Compound	Space group	Theory	Result
barium iodate (Ba(IO3)2)	C2/c	ML-r²SCAN	electronic permittivity by r2SCAN 3.4
VCsPOF13	P-1	ML-HSE06	electronic permittivity 2.1